Approximate values from a learned model for possibly hypothetical materials (not calculations).

- Al₀.₆₈₇₅Ga₀.₃₁₂₅P/GaAs₀.₂₅P₀.₇₅, coherently strained to (001)-oriented GaAs: ML-HSE06 + SOC (remark: this method failed a lab check) CBO (GaAs₀.₂₅P₀.₇₅ − Al₀.₆₈₇₅Ga₀.₃₁₂₅P) 0.32 eV
- GaAs₀.₆₈₇₅P₀.₃₁₂₅/AlP₀.₇₅Sb₀.₂₅, coherently strained to (001)-oriented GaAs: ML-HSE06 + SOC (remark: this method failed a lab check) CBO (AlP₀.₇₅Sb₀.₂₅ − GaAs₀.₆₈₇₅P₀.₃₁₂₅) -0.31 eV
- In0.0625Ga0.9375As/GaP0.3125Sb0.6875 on GaAs(001): ML-HSE06 + SOC (remark: this method failed a lab check) CBO (GaP₀.₃₁₂₅Sb₀.₆₈₇₅ − In₀.₀₆₂₅Ga₀.₉₃₇₅As) 0.32 eV
- Si/Ge₀.₉₃₇₅Sn₀.₀₆₂₅, coherently strained to (110)-oriented Ge: ML-HSE06 + SOC (remark: this method failed a lab check) CBO (Ge₀.₉₃₇₅Sn₀.₀₆₂₅ − Si) 0.36 eV
- InAs0.125P0.875/In0.8125Al0.1875As on GaAs(001): ML-HSE06 + SOC (remark: this method failed a lab check) CBO (In₀.₈₁₂₅Al₀.₁₈₇₅As − InAs₀.₁₂₅P₀.₈₇₅) -0.11 eV
- In₀.₃₇₅Al₀.₆₂₅P/MgS₀.₉₃₇₅Se₀.₀₆₂₅, coherently strained to (001)-oriented ZnSe: ML-HSE06 + SOC (remark: this method failed a lab check) CBO (MgS₀.₉₃₇₅Se₀.₀₆₂₅ − In₀.₃₇₅Al₀.₆₂₅P) 0.38 eV
- In₀.₃₁₂₅Al₀.₆₈₇₅N/Al₀.₇₅Ga₀.₂₅N, coherently strained to (10−10)-oriented Al₀.₁₈₇₅Ga₀.₈₁₂₅N: ML-HSE06 + SOC (remark: this method failed a lab check) CBO (Al₀.₇₅Ga₀.₂₅N − In₀.₃₁₂₅Al₀.₆₈₇₅N) 1.05 eV
- Zn₀.₇₅Mg₀.₂₅Te/MgTe, coherently strained to (001)-oriented ZnTe: ML-HSE06 + SOC (remark: this method failed a lab check) CBO (MgTe − Zn₀.₇₅Mg₀.₂₅Te) 0.24 eV
- InAs₀.₉₃₇₅Sb₀.₀₆₂₅/Cd₀.₄₃₇₅Mg₀.₅₆₂₅Se₀.₇₅Te₀.₂₅, coherently strained to (001)-oriented ZnTe: ML-HSE06 + SOC (remark: this method failed a lab check) CBO (Cd₀.₄₃₇₅Mg₀.₅₆₂₅Se₀.₇₅Te₀.₂₅ − InAs₀.₉₃₇₅Sb₀.₀₆₂₅) 0.92 eV
- In₀.₃₇₅Al₀.₆₂₅As/In₀.₇₅Ga₀.₂₅As₀.₈₁₂₅P₀.₁₈₇₅, coherently strained to (001)-oriented InP: ML-HSE06 + SOC (remark: this method failed a lab check) CBO (In₀.₇₅Ga₀.₂₅As₀.₈₁₂₅P₀.₁₈₇₅ − In₀.₃₇₅Al₀.₆₂₅As) -0.73 eV
- In₀.₅Al₀.₅As/In₀.₁₈₇₅Al₀.₂₅Ga₀.₅₆₂₅As₀.₃₁₂₅Sb₀.₆₈₇₅, coherently strained to (001)-oriented InP: ML-HSE06 + SOC (remark: this method failed a lab check) CBO (In₀.₁₈₇₅Al₀.₂₅Ga₀.₅₆₂₅As₀.₃₁₂₅Sb₀.₆₈₇₅ − In₀.₅Al₀.₅As) 0.27 eV
- Hg₀.₅Zn₀.₅S₀.₀₆₂₅Se₀.₉₃₇₅/In₀.₇₅Al₀.₂₅As, coherently strained to (001)-oriented InP: ML-HSE06 + SOC (remark: this method failed a lab check) CBO (In₀.₇₅Al₀.₂₅As − Hg₀.₅Zn₀.₅S₀.₀₆₂₅Se₀.₉₃₇₅) 0.45 eV
- GaN/Hg₀.₁₂₅Zn₀.₈₇₅S, coherently strained to (001)-oriented In₀.₅Al₀.₅P: ML-HSE06 + SOC (remark: this method failed a lab check) CBO (Hg₀.₁₂₅Zn₀.₈₇₅S − GaN) -0.08 eV
- Si₀.₄₀₆₂₅Ge₀.₅₉₃₇₅/Ge, coherently strained to (001)-oriented Si₀.₉₀₆₂₅Ge₀.₀₉₃₇₅: ML-HSE06 + SOC (remark: this method failed a lab check) CBO (Ge − Si₀.₄₀₆₂₅Ge₀.₅₉₃₇₅) 0.18 eV
- Hg₀.₄₃₇₅Mg₀.₅₆₂₅Se/AlSb, coherently strained to (001)-oriented AlP₀.₀₆₂₅Sb₀.₉₃₇₅: ML-HSE06 + SOC (remark: this method failed a lab check) CBO (AlSb − Hg₀.₄₃₇₅Mg₀.₅₆₂₅Se) 1.22 eV
- GaAs/In₀.₁₈₇₅Al₀.₅₆₂₅Ga₀.₂₅As, coherently strained to (001)-oriented GaP₀.₃₁₂₅Sb₀.₆₈₇₅: ML-HSE06 + SOC (remark: this method failed a lab check) CBO (In₀.₁₈₇₅Al₀.₅₆₂₅Ga₀.₂₅As − GaAs) 0.44 eV
- In₀.₆₈₇₅Ga₀.₃₁₂₅P/Al₀.₁₂₅Ga₀.₈₇₅As₀.₇₅Sb₀.₂₅, coherently strained to (110)-oriented GaAs: ML-HSE06 + SOC (remark: this method failed a lab check) CBO (Al₀.₁₂₅Ga₀.₈₇₅As₀.₇₅Sb₀.₂₅ − In₀.₆₈₇₅Ga₀.₃₁₂₅P) 0.13 eV
- Zn₀.₃₇₅Cd₀.₆₂₅Se/In₀.₄₃₇₅Al₀.₅₆₂₅As₀.₅₆₂₅P₀.₄₃₇₅, coherently strained to (110)-oriented MgSe: ML-HSE06 + SOC (remark: this method failed a lab check) CBO (In₀.₄₃₇₅Al₀.₅₆₂₅As₀.₅₆₂₅P₀.₄₃₇₅ − Zn₀.₃₇₅Cd₀.₆₂₅Se) 0.60 eV
- In0.6875Al0.3125Sb/In0.8125Al0.0625Ga0.125Sb on InAs0.875Sb0.125(110): ML-HSE06 + SOC (remark: this method failed a lab check) CBO (In₀.₈₁₂₅Al₀.₀₆₂₅Ga₀.₁₂₅Sb − In₀.₆₈₇₅Al₀.₃₁₂₅Sb) -0.24 eV
- In₀.₃₇₅Al₀.₃₇₅Ga₀.₂₅As/GaAs₀.₉₃₇₅Sb₀.₀₆₂₅, coherently strained to (110)-oriented Si₀.₇₅Ge₀.₂₅: ML-HSE06 + SOC (remark: this method failed a lab check) CBO (GaAs₀.₉₃₇₅Sb₀.₀₆₂₅ − In₀.₃₇₅Al₀.₃₇₅Ga₀.₂₅As) 0.15 eV
- Si₀.₇₅Ge₀.₁₅₆₂₅Sn₀.₀₉₃₇₅/In₀.₁₈₇₅Al₀.₈₁₂₅P, coherently strained to (110)-oriented GaAs: ML-HSE06 + SOC (remark: this method failed a lab check) CBO (In₀.₁₈₇₅Al₀.₈₁₂₅P − Si₀.₇₅Ge₀.₁₅₆₂₅Sn₀.₀₉₃₇₅) 0.18 eV
- AlAs₀.₇₅Sb₀.₂₅/GaAs₀.₅Sb₀.₅, coherently strained to (001)-oriented InP: ML-HSE06 + SOC (remark: this method failed a lab check) CBO (GaAs₀.₅Sb₀.₅ − AlAs₀.₇₅Sb₀.₂₅) -0.19 eV
- Si₀.₂₈₁₂₅Ge₀.₇₁₈₇₅/Sn₀.₂₅O₀.₇₅, coherently strained to (001)-oriented Si₀.₄₃₇₅Ge₀.₅₆₂₅: ML-HSE06 + SOC (remark: this method failed a lab check) CBO (Sn₀.₂₅O₀.₇₅ − Si₀.₂₈₁₂₅Ge₀.₇₁₈₇₅) -0.50 eV
- Hg₀.₁₂₅Mg₀.₈₇₅S₀.₁₈₇₅Se₀.₅Te₀.₃₁₂₅/Hg₀.₀₆₂₅Cd₀.₉₃₇₅Se, coherently strained to (001)-oriented ZnSe: ML-HSE06 + SOC (remark: this method failed a lab check) CBO (Hg₀.₀₆₂₅Cd₀.₉₃₇₅Se − Hg₀.₁₂₅Mg₀.₈₇₅S₀.₁₈₇₅Se₀.₅Te₀.₃₁₂₅) -0.91 eV
- Al₀.₆₈₇₅Ga₀.₃₁₂₅Sb/In₀.₆₂₅Ga₀.₃₇₅As₀.₇₅Sb₀.₂₅, coherently strained to (001)-oriented InP: ML-HSE06 + SOC (remark: this method failed a lab check) CBO (In₀.₆₂₅Ga₀.₃₇₅As₀.₇₅Sb₀.₂₅ − Al₀.₆₈₇₅Ga₀.₃₁₂₅Sb) -0.88 eV
- In₀.₃₁₂₅Ga₀.₆₈₇₅As₀.₆₈₇₅P₀.₃₁₂₅/In₀.₄₃₇₅Al₀.₅₆₂₅As₀.₃₇₅P₀.₆₂₅, coherently strained to (001)-oriented InP: ML-HSE06 + SOC (remark: this method failed a lab check) CBO (In₀.₄₃₇₅Al₀.₅₆₂₅As₀.₃₇₅P₀.₆₂₅ − In₀.₃₁₂₅Ga₀.₆₈₇₅As₀.₆₈₇₅P₀.₃₁₂₅) 0.51 eV
- Al₀.₁₂₅Ga₀.₈₇₅As/GaAs₀.₃₁₂₅P₀.₄₃₇₅Sb₀.₂₅, coherently strained to (001)-oriented Ge: ML-HSE06 + SOC (remark: this method failed a lab check) CBO (GaAs₀.₃₁₂₅P₀.₄₃₇₅Sb₀.₂₅ − Al₀.₁₂₅Ga₀.₈₇₅As) 0.21 eV
- ZnO/In₀.₀₆₂₅Al₀.₃₇₅Ga₀.₅₆₂₅N, coherently strained to (0001)-oriented ZnO: ML-HSE06 + SOC (remark: this method failed a lab check) CBO (In₀.₀₆₂₅Al₀.₃₇₅Ga₀.₅₆₂₅N − ZnO) 0.56 eV
- AlAs₀.₆₈₇₅Sb₀.₃₁₂₅/Si₀.₇₁₈₇₅Ge₀.₂₈₁₂₅, coherently strained to (001)-oriented InP: ML-HSE06 + SOC (remark: this method failed a lab check) CBO (Si₀.₇₁₈₇₅Ge₀.₂₈₁₂₅ − AlAs₀.₆₈₇₅Sb₀.₃₁₂₅) -0.67 eV
- GaAs₀.₉₃₇₅P₀.₀₆₂₅/Al₀.₂₅Ga₀.₇₅P₀.₅Sb₀.₅, coherently strained to (001)-oriented GaAs: ML-HSE06 + SOC (remark: this method failed a lab check) CBO (Al₀.₂₅Ga₀.₇₅P₀.₅Sb₀.₅ − GaAs₀.₉₃₇₅P₀.₀₆₂₅) 0.23 eV
- AlAs₀.₀₆₂₅P₀.₃₇₅Sb₀.₅₆₂₅/In₀.₆₂₅Al₀.₃₇₅As, coherently strained to (001)-oriented InP: ML-HSE06 + SOC (remark: this method failed a lab check) CBO (In₀.₆₂₅Al₀.₃₇₅As − AlAs₀.₀₆₂₅P₀.₃₇₅Sb₀.₅₆₂₅) -0.38 eV
- In₀.₁₂₅Al₀.₈₇₅As/Si₀.₀₉₃₇₅Ge₀.₉₀₆₂₅, coherently strained to (001)-oriented GaAs: ML-HSE06 + SOC (remark: this method failed a lab check) CBO (Si₀.₀₉₃₇₅Ge₀.₉₀₆₂₅ − In₀.₁₂₅Al₀.₈₇₅As) -0.06 eV